At the ML-DFT (r2SCAN) level, KNaGeAs₂ [No. 148] shows an electronic part of the relative permittivity at the r²SCAN level of 6.87.